Surrogate-model predictions (not calculations):

Crystal & Theory & Remark & Result \\
\hline
Sr0.5Pb0.5TiO3/KTa0.5Nb0.5O3 on SrTiO3(001) & an ML model of a dielectric-dependent hybrid+SOC & this method failed a lab check & conduction band offset E$_{c}$(KTa$_{0.5}$Nb$_{0.5}$O$_{3}$) − E$_{c}$(Sr$_{0.5}$Pb$_{0.5}$TiO$_{3}$) -0.40 eV \\
β-Al$_{0.75}$In$_{0.5}$Ga$_{0.75}$O$_{3}$–β-(Al$_{x}$Ga$_{1-x}$)$_{2}$O$_{3}$ (x = 0.375) heterointerface on a (001) β-In$_{2}$O$_{3}$ substrate & an ML model of a dielectric-dependent hybrid+SOC & this method failed a lab check & conduction band offset E$_{c}$(β-Al$_{0.75}$Ga$_{1.25}$O$_{3}$) − E$_{c}$(β-Al$_{0.75}$In$_{0.5}$Ga$_{0.75}$O$_{3}$) 0.26 eV \\
Sr$_{x}$Pb$_{1-x}$HfO$_{3}$ (x = 0.5)–La$_{0.5}$Y$_{0.5}$Sc$_{0.5}$In$_{0.5}$O$_{3}$ heterointerface on a (001) BiInO$_{3}$ substrate & an ML model of a dielectric-dependent hybrid+SOC & this method failed a lab check & conduction band offset E$_{c}$(La$_{0.5}$Y$_{0.5}$Sc$_{0.5}$In$_{0.5}$O$_{3}$) − E$_{c}$(Sr$_{0.5}$Pb$_{0.5}$HfO$_{3}$) 1.17 eV \\
PbZr0.25Ti0.75O3/BaGeO3 on Ba0.5Pb0.5TiO3(001) & an ML model of a dielectric-dependent hybrid+SOC & this method failed a lab check & conduction band offset E$_{c}$(BaGeO$_{3}$) − E$_{c}$(PbZr$_{0.25}$Ti$_{0.75}$O$_{3}$) -1.70 eV \\
CaSnO$_{3}$–SrZr$_{x}$Hf$_{1-x}$O$_{3}$ (x = 0.5) heterointerface on a (001) K$_{0.5}$Ag$_{0.5}$NbO$_{3}$ substrate & an ML model of a dielectric-dependent hybrid+SOC & this method failed a lab check & conduction band offset E$_{c}$(SrZr$_{0.5}$Hf$_{0.5}$O$_{3}$) − E$_{c}$(CaSnO$_{3}$) 1.55 eV \\
β-Al$_{0.25}$In$_{0.25}$Ga$_{1.5}$O$_{3}$–β-(Al$_{x}$In$_{1-x}$)$_{2}$O$_{3}$ (x = 0.75) heterointerface on a (010) β-Ga$_{2}$O$_{3}$ substrate & an ML model of a dielectric-dependent hybrid+SOC & this method failed a lab check & conduction band offset E$_{c}$(β-Al$_{1.5}$In$_{0.5}$O$_{3}$) − E$_{c}$(β-Al$_{0.25}$In$_{0.25}$Ga$_{1.5}$O$_{3}$) 0.82 eV \\
Sr$_{x}$Pb$_{1-x}$SnO$_{3}$ (x = 0.5)–BiLuO$_{3}$ heterointerface on a (001) LaAl$_{0.5}$Y$_{0.5}$O$_{3}$ substrate & an ML model of a dielectric-dependent hybrid+SOC & this method failed a lab check & conduction band offset E$_{c}$(BiLuO$_{3}$) − E$_{c}$(Sr$_{0.5}$Pb$_{0.5}$SnO$_{3}$) 0.95 eV \\
β-Al0.25In0.25Ga1.5O3/β-Al1.25In0.5Ga0.25O3 on β-Ga2O3(010) & an ML model of a dielectric-dependent hybrid+SOC & this method failed a lab check & conduction band offset E$_{c}$(β-Al$_{1.25}$In$_{0.5}$Ga$_{0.25}$O$_{3}$) − E$_{c}$(β-Al$_{0.25}$In$_{0.25}$Ga$_{1.5}$O$_{3}$) 0.41 eV \\
SrGeO3/Sr0.5Ca0.5Sn0.5Ti0.5O3 interface, coherently strained to (001)-oriented BiAl0.75Sc0.25O3 & an ML model of a dielectric-dependent hybrid+SOC & this method failed a lab check & conduction band offset E$_{c}$(Sr$_{0.5}$Ca$_{0.5}$Sn$_{0.5}$Ti$_{0.5}$O$_{3}$) − E$_{c}$(SrGeO$_{3}$) 2.56 eV \\
PbSnO$_{3}$–NaSbO$_{3}$ heterointerface on a (001) Ba$_{0.5}$Sr$_{0.5}$TiO$_{3}$ substrate & an ML model of a dielectric-dependent hybrid+SOC & this method failed a lab check & conduction band offset E$_{c}$(NaSbO$_{3}$) − E$_{c}$(PbSnO$_{3}$) -1.43 eV \\
SrSnO3/CaSnO3 on PbSnO3(001) & an ML model of a dielectric-dependent hybrid+SOC & this method failed a lab check & conduction band offset E$_{c}$(CaSnO$_{3}$) − E$_{c}$(SrSnO$_{3}$) 0.21 eV \\
BaSnO3/PbZr0.25Sn0.75O3 on BaTiO3(001) & an ML model of a dielectric-dependent hybrid+SOC & this method failed a lab check & conduction band offset E$_{c}$(PbZr$_{0.25}$Sn$_{0.75}$O$_{3}$) − E$_{c}$(BaSnO$_{3}$) 0.98 eV \\